Task: estimate the ML-r²SCAN result for a dilute Ge solute in tetragonal Sn (I41/amd).
Answer: heat of solution ΔH_sol from the pure element 0.47 eV

Task: estimate the ML-r2SCAN with HSE06 band edges result for Hf2Pd on top of InGaP2(001) (remark: this method failed a lab check).
Answer: electron Schottky barrier 0.70 eV

Q: What does ML-r²SCAN give for Sr2NiSi (R3m)?
A: The predicted band gap is 0.00 eV.

Task: estimate the ML-r²SCAN result for monoclinic MgW2CrB4 (P2/c).
Answer: Drude plasma energy ħΩ_p 2.36 eV

Task: estimate the ML-HSE06 result for the (100) surface of ReO3-type AlF3 (from the bulk band edges).
Answer: E_vac − E_VBM 12.06 eV

Q: What does ML-r²SCAN give for a crystalline Al3OsN4 gate electrode on a-Al2O3 (remark: a learned potential made the glass)?
A: The work per unit area to separate the interface without relaxation is 2.22 J m⁻².

Q: What does ML-r2SCAN with hybrid band edges give for a-Ga0.9Tm0.1O1.5 in contact with GaN (remark: a learned potential made the glass; this method failed a lab check; 4f levels left out)?
A: The conduction band offset (Ga0.9Tm0.1O1.5 minus GaN) is 0.49 eV.

Task: estimate the ML-PBEsol result for the (122) surface of triclinic V5O8 (P-1).
Answer: E_vac − E_F 4.50 eV

Task: estimate the ML-HSE06+SOC result for the interface of Si0.75Ge0.25 with Si0.09375Ge0.90625, strained to Ge (001) (remark: this method failed a lab check).
Answer: valence band offset E_v(Si0.75Ge0.25) − E_v(Si0.09375Ge0.90625) -0.35 eV

Task: estimate the ML model of a dielectric-dependent hybrid+SOC result for the interface of β-Al0.75In0.25GaO3 with β-Al1.5In0.25Ga0.25O3, strained to β-AlIn0.25Ga0.75O3 (−201) (remark: this method failed a lab check).
Answer: valence band offset E_v(β-Al0.75In0.25GaO3) − E_v(β-Al1.5In0.25Ga0.25O3) 0.24 eV

Q: What does ML-HSE06 on a learned potential's paths give for O migration by the vacancy mechanism in BeSrTi2O6 (I4mm) (charge: -2, path: the easiest)?
A: The diffusion barrier is 0.56 eV.

Q: What does ML-r2SCAN+rVV10 with HSE06 band edges give for NiAl(110) on YPO4(100) (zircon structure)?
A: The electron Schottky barrier is 3.42 eV.

Task: estimate the ML-r2SCAN+rVV10 with HSE06 band edges result for Ca2Ge(100) [Pnma] covered by HfZrO4(001) [P-1] [baddeleyite (001)].
Answer: valence band offset E_v(HfZrO4) − E_v(Ca2Ge) -4.71 eV

Task: estimate the ML-r²SCAN result for NaTaS2 (P63/mmc).
Answer: predicted band gap 0.88 eV

Task: estimate the ML-r2SCAN with HSE06 band edges result for ScRh3 on top of O-terminated diamond(111) (remark: this method failed a lab check).
Answer: electron Schottky barrier 4.13 eV

Q: What does ML-r²SCAN give for rhombohedral YPt5Sb (R-3)?
A: The rigidity modulus is 51 GPa.

Q: What does ML-HSE06+SOC give for the interface of InAs with InAs0.8125P0.1875, strained to InAs0.8125P0.1875 (110) (remark: this method failed a lab check)?
A: The valence band offset E_v(InAs) − E_v(InAs0.8125P0.1875) is 0.09 eV.

Task: estimate the ML model of a dielectric-dependent hybrid+SOC result for the interface of β-Al1.25In0.5Ga0.25O3 with β-Ga2O3, strained to β-Al0.25In0.25Ga1.5O3 (010) (remark: this method failed a lab check).
Answer: conduction band offset E_c(β-Ga2O3) − E_c(β-Al1.25In0.5Ga0.25O3) -0.44 eV

Q: What does ML-r2SCAN+rVV10 give for orthorhombic Sr3In2As4 (Pnma) (remark: without LO-TO splitting)?
A: The top zone-centre optical mode is 221 cm⁻¹.

Q: What does ML-r2SCAN with HSE06 band edges give for CuAl2 on top of GaSb(001) (remark: this method failed a lab check)?
A: The electron Schottky barrier is 0.34 eV.

Q: What does ML-r2SCANh give for rhombohedral Ba3Ta2O8 (R-3m)?
A: The high-frequency dielectric constant is 3.34.

Q: What does ML-r2SCAN+rVV10 give for triclinic Ge15H15N3O5Zn (P-1)?
A: The conduction-band effective mass is 1.29 m_e.

Q: What does ML-r2SCAN+rVV10 give for Ag2InAlSe2S2 (P1)?
A: The isotopically pure average lattice thermal conductivity at 300 K (r2SCAN, BTE) is 0.54 W m⁻¹ K⁻¹.

Q: What does ML-r2SCAN+rVV10 give for a neutral Te vacancy in Ca5V4Te (I4/m) (Te-rich)?
A: The formation energy is 4.04 eV.